Estimated by a model fitted to DFT

Te(i) carrying total charge +4 in rutile GeO2 was studied in surrogate HSE06, where its migration energy equals 2 eV.
The Ba_Hf-Sr_Hf complex in monoclinic HfO2 [P21/c] was studied in ML-estimated HSE06, where its charge-conserving binding energy for Ba_Hf(0) + Sr_Hf(0) → Ba_Hf–Sr_Hf(0) equals 1.71 eV.
Within surrogate HSE06, a complex of a Ga atom occupying an Al site and Te at an O site in θ-Al2O3 (remark: shallow levels aren't counted) is found to have a location of ε(+4/+3) above the valence band edge of 0.31 eV.
Interstitial Cu directly beside Sb occupying one Si site in diamond cubic Si [Fd-3m] was studied in estimated HSE06, where its binding energy (Fermi level at the valence band's top) equals -0.4 eV.
Diffusing Cu interstitials in charge state 0 in SiC [P63mc] (4H) was studied in estimated HSE06, where its kinetic barrier to long-range diffusion equals 1.18 eV.
A complex of N in place of one O atom and an extra, interstitial Fe atom in bixbyite In2O3 [Ia-3] was studied in ML-predicted HSE06 (remark: shallow levels aren't counted), where its transition level above valence band (+4/+3) equals 0.63 eV.
Within ML-HSE06, In on the Ga sublattice next to W at a site normally held by Ga in wurtzite GaN (remark: shallow levels aren't counted) is found to have a ε(+2/+1) − E_V of 1.89 eV.
Y hopping via vacancies in TiO2 [I41/amd] (anatase, on Ti's site, paired with a vacancy of Ti, charge -5) was studied in ML-estimated r2SCAN, where its rate-limiting migration barrier equals 2.28 eV.
As on B's site next to Sr on B's site in BN [F-43m] was studied in ML-predicted HSE06, where its complex binding energy for total charge +1 equals 1.56 eV.
Within ML-estimated HSE06, N on Si's site next to Sb on Ge's site in zinc-blende SiGe [F-43m] (an ordered alloy) is found to have a binding energy (Fermi level at the conduction band's bottom) of 1.15 eV.
Within surrogate HSE06, the Ti_Ga-Mn_i pair in CuAu-I ordered InGaAs2 (an ordered alloy) (remark: shallow levels aren't counted) is found to have a +2/+1 thermodynamic level below the CBM of 0.4 eV.
The first-neighbour pair formed by Y substituting for Sc and Mg occupying one Sc site in cubic Sc2O3 [Ia-3] was studied in surrogate HSE06 (remark: shallow levels aren't counted), where its transition level for 0/-1 relative to the VBM equals 0.75 eV.